USiO5 / ML-estimated enthalpy of formation ΔH_f / -3.15 eV atom⁻¹

Sc2.98Th0.02Fe5O12 is characterized by an ML-estimated formation enthalpy of -2.51 eV per atom.

The ML-estimated heat of formation associated with U5Bi3 is -0.30 eV/atom.